Surrogate-model predictions

According to estimated r2SCAN+rVV10, a TiO (20-1)/Co2B (101) junction has a work per unit area to separate the interface into two free surfaces of 3.48 J/m^2.
According to estimated r2SCAN+rVV10, a Zr5Si3 (10-10)/Ge2ON2 (110) junction (remark: this method failed a lab check: work of separation) has a work per unit area to separate the interface into two free surfaces of 3.32 J/m^2.
At the estimated r2SCAN+rVV10 level, a Cu2CdSnS4 (001)/InGaO3 (0001) junction shows a work per unit area to separate the interface into two free surfaces of 0.39 J/m^2.
At the estimated r2SCAN+rVV10 level, a LaRu2 (111)/Pb (111) junction shows a work per unit area to separate the interface into two free surfaces of 2.02 J/m^2.
At the estimated r2SCAN+rVV10 level, an InTe (100)/CuAu3 (100) junction shows a work per unit area to separate the interface into two free surfaces of 1.54 J/m^2.
At the estimated r2SCAN+rVV10 level, a NbIr3 (110)/Ir (100) junction shows a work per unit area to separate the interface into two free surfaces of 6 J/m^2.
At the estimated r2SCAN+rVV10 level, a MgAu (100)/Sr3SiO (010) junction (remark: this method failed a lab check: work of separation) shows a work per unit area to separate the interface into two free surfaces of 1.23 J/m^2.
At the estimated r2SCAN+rVV10 level, AgMg (110) on top of C49-type HfSi2 (101) (remark: this method has passed no lab check, and failed one on pairs that react) shows a reversible work per unit area to separate the interface into two free surfaces of 2.02 J/m^2.
At the estimated r2SCAN+rVV10 level, a HfO2 (010) [Pbca]/BiGaO3 (100) junction shows a work per unit area to separate the interface into two free surfaces of 2.24 J/m^2.
According to estimated r2SCAN+rVV10, a Pd3Sn (100)/CuAu (001) junction has a work per unit area to separate the interface into two free surfaces of 4.4 J/m^2.
According to estimated r2SCAN+rVV10, Fm-3m PtSn2(110) on I-42d ZnSnSb2(110) (remark: this method failed a lab check: work of separation) has a work per unit area to separate the interface into two free surfaces of 1.04 J/m^2.
At the estimated r2SCAN+rVV10 level, Fm-3m NdSe(100) on P-4m2 InGaAs2(001) [zincblende (100)] (remark: this method failed a lab check: work of separation) shows a work per unit area to separate the interface into two free surfaces of 1.35 J/m^2.
According to estimated r2SCAN+rVV10, a ScPd3 (100)/GaAs (100) junction (remark: this method failed a lab check: work of separation) has a work per unit area to separate the interface into two free surfaces of 2.82 J/m^2.
At the estimated r2SCAN+rVV10 level, a Hf3Te2 (001)/GeSe (100) junction (remark: this method failed a lab check: work of separation) shows a work per unit area to separate the interface into two free surfaces of 0.35 J/m^2.
According to estimated r2SCAN+rVV10, P42/mnm IrO2(100) on R-3 TiNb3O6(10-11) (remark: this method failed a lab check: work of separation) has a work per unit area to separate the interface into two free surfaces of 1.92 J/m^2.
According to estimated r2SCAN+rVV10, a SrTl (110)/BaSrTi2O6 (100) [perovskite (110)] junction (remark: this method failed a lab check: work of separation) has a work per unit area to separate the interface into two free surfaces of 1.53 J/m^2.
According to estimated r2SCAN+rVV10, a NbAs (001)/ZrNi3 (10-10) junction has a work per unit area to separate the interface into two free surfaces of 4.82 J/m^2.
According to estimated r2SCAN+rVV10, Ca (001) on top of BaO-terminated cubic perovskite-type BaTiO3 (001) (remark: this method failed a lab check: a work of adhesion's change between two substrates) has a reversible work per unit area to separate the interface into two free surfaces of 0.56 J/m^2.
According to estimated r2SCAN+rVV10, an YSb (100)/HfPdSn (100) junction (remark: this method failed a lab check: work of separation) has a work per unit area to separate the interface into two free surfaces of 2.3 J/m^2.
According to estimated r2SCAN+rVV10, a Pb (100)/Nb3Si2 (111) junction has a work per unit area to separate the interface into two free surfaces of 2.19 J/m^2.
At the estimated r2SCAN+rVV10 level, a MnAs (10-10)/Ba3SnO (110) junction shows a work per unit area to separate the interface into two free surfaces of 1.04 J/m^2.
At the estimated r2SCAN+rVV10 level, a Mg3Sb2 (10-11)/BaCl2 (001) junction shows a work per unit area to separate the interface into two free surfaces of 0.64 J/m^2.
According to estimated r2SCAN+rVV10, a Tc (10-11)/MgB4 (001) junction (remark: this method failed a lab check: work of separation) has a work per unit area to separate the interface into two free surfaces of 4.41 J/m^2.
At the estimated r2SCAN+rVV10 level, an Ag (111)/Sr2SnS4 (010) junction (remark: this method failed a lab check: work of separation) shows a work per unit area to separate the interface into two free surfaces of 0.61 J/m^2.
According to estimated r2SCAN+rVV10, a MgH2 (100)/HgCdTe2 (001) [zincblende (100)] junction has a work per unit area to separate the interface into two free surfaces of 0.36 J/m^2.
At the estimated r2SCAN+rVV10 level, a PdGe (101)/MgGeAs2 (110) junction (remark: this method failed a lab check: work of separation) shows a work per unit area to separate the interface into two free surfaces of 1.46 J/m^2.
At the estimated r2SCAN+rVV10 level, a CoB (210)/Ru2Si (001) junction shows a work per unit area to separate the interface into two free surfaces of 3.94 J/m^2.
According to estimated r2SCAN+rVV10, C2/c Y2SiO5(11-1) on Fm-3m Rb2O(111) has a work per unit area to separate the interface into two free surfaces of 1.33 J/m^2.
At the estimated r2SCAN+rVV10 level, P6/mmm MgB2(0001) on P-6m2 MoP(10-10) shows a work per unit area to separate the interface into two free surfaces of 2.89 J/m^2.
At the estimated r2SCAN+rVV10 level, a Mo3Al2C (100)/Pd3Sn (111) junction shows a work per unit area to separate the interface into two free surfaces of 3.24 J/m^2.
According to estimated r2SCAN+rVV10, an YH2 (111)/CrBr3 (0001) junction (remark: this method failed a lab check: work of separation) has a work per unit area to separate the interface into two free surfaces of 0.61 J/m^2.
At the estimated r2SCAN+rVV10 level, a LaPd3 (100)/VB (001) junction shows a work per unit area to separate the interface into two free surfaces of 4.03 J/m^2.